Values estimated by a neural network:

[ML-r²SCAN+D3] a-Ge11Si10Sb16Te63 (at.%) (remark: a learned potential made the glass): predicted electronic gap not counting tail states = 1.07 eV
[ML-r²SCAN+rVV10] Ca14La4Sn7P10 [Cmcm]: predicted energy band gap = 0.00 eV
[ML-r2SCAN] Cd2SeTe(001)–PtCoO2 interface: interfacial energy per unit area (γ_int) = -1.27 J/m2
[ML-r2SCAN] ScAlAg2B2CO9 (1 1 1) [P-1]: IP = 5.73 eV
[ML-r²SCAN with hybrid band edges] a-Al0.5Si0.5O1.07N0.46/InAs interface (remark: a learned potential made the glass; this method failed a lab check): ΔEc (Al0.5Si0.5O1.07N0.46 relative to InAs) = 3.96 eV
[ML-r²SCAN with HSE06 band edges] Nb2Se3 on InGaP2(001) (remark: this method failed a lab check): n-type Schottky barrier = 0.98 eV
[ML-r2SCAN] CoInO3 [P-421m]: predicted energy band gap = 0.82 eV
[ML-r²SCAN+rVV10 with HSE06 band edges] ZrS2 monolayer/As(0001) (remark: this method failed a lab check): n-type Schottky barrier = 0.26 eV